Read every value below as a machine-learned estimate of what the stated method would give, not as a calculation or measurement. Some random noise has been added.

According to estimated HSE06, the binding energy (positive if they attract) (between neutral defects) for a silver–nickel defect pair (AgGe–NiGe) in Ge equals 0.4 eV.
This section concerns an extra Sc atom between lattice sites placed at the amorphous La0.8Si0.2O1.6-on-Si(100) interface (remark: an idealized interface; a learned potential made the glass), whose dopant segregation energy in estimated r²SCAN is -1.7 eV.
The work of separation for CaF2(111) coated with Pt(111), with Al at an areal density of 10.1 nm^-2 at the boundary (remark: not checked against measurements), according to estimated r²SCAN, is 0.0 J/m^2.
For a manganese–indium defect pair (Mn<sub>i</sub>–In<sub>Ti</sub>) in anatase (TiO<sub>2</sub>), the estimated HSE06 complex binding energy (positive if bound) for neutral pair from neutral constituents is about 3.2 eV.
In estimated HSE06, the E_bind (positive means attraction) for neutral pair from neutral constituents associated with a Mn-on-Ge substitution paired with a C-on-Si substitution in zincblende Si0.5Ge0.5 (ordered arrangement of the alloy atoms) is 0.8 eV.
Question: For an extra N atom between lattice sites at the interface that Si(110) forms with YRh5 (remark: an idealized interface), what is the dopant segregation energy (best interface site relative to the semiconductor interior, negative if the interface is preferred) in estimated r²SCAN? Answer: about -2.3 eV.
Checked the estimated r²SCAN interface segregation energy (referenced to the dopant inside the semiconductor, negative if the best interface site attracts it) for Ga on a host lattice site at the plane of contact between Gd and Si(100) (remark: an idealized interface) and got -1.1 eV.
Our estimated r²SCAN estimate of the bulk-to-interface segregation energy for an interstitial Mn atom at the interface between Hf5Ga3 and SiGe(110) (remark: an idealized interface) is about -3.5 eV.
When interstitial Mn placed at the Gd-on-Si(100) interface (remark: an idealized interface) is treated with estimated r²SCAN, the segregation energy (dopant energy at the best interface site minus that inside the semiconductor) is -2.8 eV.
Turning to the NiAl(110)/LaAlO3(10-10) junction incorporating 8.6 atoms/nm² of Cl (remark: not checked against measurements), the estimated r²SCAN relaxed work of separation amounts to 0.10 J/m^2.
For reference, the estimated HSE06 binding energy (positive if they attract) (between neutral defects) for a vacancy of Sc next to interstitial Zn in cubic Sc2O3 (Ia-3) is 9.1 eV.
